Values estimated by a neural network for known or invented materials

At the ML-r²SCAN+rVV10 level, the As(0001)/1L HfS₂ junction shows a Wad (unrelaxed) of 0.3 J/m2.
According to ML-r²SCAN+rVV10, the TiN(100)/1L phosphorene junction has a Wad (unrelaxed) of 0.9 J/m2.